Surrogate-model predictions

cubic BaSnO$_{3}$ (110) with a cubic Rb$_{2}$Se (110) overlayer; surrogate r2SCAN+rVV10; ideal work of separation 0.91 J m⁻²
cubic Ar (110) with a tetragonal MoO$_{2}$ (101) overlayer; surrogate r2SCAN+rVV10 (remark: this method failed a lab check: work of separation); ideal work of separation 0.32 J m⁻²
Pnma Cr3C(011) on I41/a AgTcO4(001); surrogate r2SCAN+rVV10 (remark: this method failed a lab check: work of separation); ideal work of separation 3.24 J m⁻²
orthorhombic AuSn$_{4}$ (001) with a hexagonal NiSb (0001) overlayer; surrogate r2SCAN+rVV10; ideal work of separation 2.78 J m⁻²
R3m NiS(11-20) on P6/mmm NbAu2(10-10); surrogate r2SCAN+rVV10; ideal work of separation 3.47 J m⁻²
hexagonal CdSe (10-10) with a rhombohedral BaGeF$_{6}$ (11-20) overlayer; surrogate r2SCAN+rVV10; ideal work of separation 0.27 J m⁻²
trigonal CuScS$_{2}$ (11-20) with a tetragonal CrO$_{2}$ (110) overlayer; surrogate r2SCAN+rVV10 (remark: this method failed a lab check: work of separation); ideal work of separation 1.6 J m⁻²
Fm-3m Cu(111) on P42/mnm CoF2(100); surrogate r2SCAN+rVV10 (remark: this method failed a lab check: work of separation); ideal work of separation 0.71 J m⁻²
tetragonal Hf$_{3}$Ge$_{2}$ (110) with a cubic SrPd$_{2}$ (111) overlayer; surrogate r2SCAN+rVV10; ideal work of separation 2.9 J m⁻²
Pm-3m PrHg(100) on Pnma GeSe(001); surrogate r2SCAN+rVV10 (remark: this method failed a lab check: work of separation); ideal work of separation 2.66 J m⁻²
tetragonal CsN$_{3}$ (110) with a hexagonal BaAg$_{5}$ (10-10) overlayer; surrogate r2SCAN+rVV10 (remark: this method failed a lab check: work of separation); ideal work of separation 0.22 J m⁻²
cubic NiMnSb (110) with a L12 PaIr$_{3}$ (100) overlayer; surrogate r2SCAN+rVV10; ideal work of separation 3.95 J m⁻²
tetragonal AlInAs$_{2}$ (100) [zincblende (110)] with a tetragonal AgAlSe$_{2}$ (101) overlayer; surrogate r2SCAN+rVV10; ideal work of separation 0.55 J m⁻²
I-43d Y2C3(100) on I-4 Cu2ZnGeTe4(001); surrogate r2SCAN+rVV10 (remark: this method failed a lab check: work of separation); ideal work of separation 2.23 J m⁻²
tetragonal Ni$_{3}$P (110) with a rutile-type IrO$_{2}$ (100) overlayer; surrogate r2SCAN+rVV10; ideal work of separation 2.15 J m⁻²
orthorhombic YGe$_{3}$ (010) with a body-centered cubic Mo (111) overlayer; surrogate r2SCAN+rVV10; ideal work of separation 4 J m⁻²
Cd (0001)/LiYF$_{4}$ (101); surrogate r2SCAN+rVV10 (remark: this method failed a lab check: a work of adhesion's change between two substrates); ideal work of separation 0.29 J m⁻²
monoclinic TaSb$_{2}$ (20-1) with a cubic Laves phase YRh$_{2}$ (100) overlayer; surrogate r2SCAN+rVV10; ideal work of separation 2.49 J m⁻²
NiAl(110) on TiO2(100) (rutile structure); surrogate r2SCAN+rVV10 (remark: this method failed a lab check: a work of adhesion's change between two substrates); ideal work of separation 0.75 J m⁻²
B1 NdS (100) with a cubic SrMg (110) overlayer; surrogate r2SCAN+rVV10; ideal work of separation 0.82 J m⁻²
R-3m KLaO2(10-14) on Fd-3m Si(100); surrogate r2SCAN+rVV10; ideal work of separation 1.91 J m⁻²
hexagonal Co (10-10) with a cubic ThN (100) overlayer; surrogate r2SCAN+rVV10; ideal work of separation 3.01 J m⁻²
monoclinic Sc$_{2}$Si$_{2}$O$_{7}$ (010) with a hexagonal MoP (10-10) overlayer; surrogate r2SCAN+rVV10 (remark: this method failed a lab check: work of separation); ideal work of separation 0.68 J m⁻²
orthorhombic PtSi (011) with a γ-Ni (100) overlayer; surrogate r2SCAN+rVV10; ideal work of separation 3.55 J m⁻²
monoclinic Ga$_{4}$GeO$_{8}$ (20-1) with a hexagonal AlB$_{2}$ (0001) overlayer; surrogate r2SCAN+rVV10 (remark: this method failed a lab check: work of separation); ideal work of separation 0.96 J m⁻²
tetragonal Pr$_{2}$O$_{2}$Te (103) with a tetragonal FePd (101) overlayer; surrogate r2SCAN+rVV10 (remark: this method failed a lab check: work of separation); ideal work of separation 1.48 J m⁻²
monoclinic TaSe$_{3}$ (001) with a cubic YB$_{6}$ (110) overlayer; surrogate r2SCAN+rVV10; ideal work of separation 1.13 J m⁻²
ilmenite-type CaSnO$_{3}$ (0001) with a trigonal MgCl$_{2}$ (0001) overlayer; surrogate r2SCAN+rVV10; ideal work of separation 0.29 J m⁻²
L12-ordered CuAu$_{3}$ (111) with a hexagonal LiPd (10-11) overlayer; surrogate r2SCAN+rVV10; ideal work of separation 2.64 J m⁻²
L12-ordered CuAu$_{3}$ (100) with a cubic TiN (100) overlayer; surrogate r2SCAN+rVV10; ideal work of separation 1.7 J m⁻²
Ce (001)/MgF$_{2}$ (100); surrogate r2SCAN+rVV10 (remark: this method failed a lab check: a work of adhesion's change between two substrates); ideal work of separation 0.59 J m⁻²
face-centered cubic Th (100) with a cubic Mo$_{3}$Si (111) overlayer; surrogate r2SCAN+rVV10; ideal work of separation 3.55 J m⁻²